Within ML-r²SCAN+rVV10, the (001) surface of LiGa3As2S2 (P-4m2) (from the bulk band edges) is found to have an E_vac − E_VBM of 3.93 eV.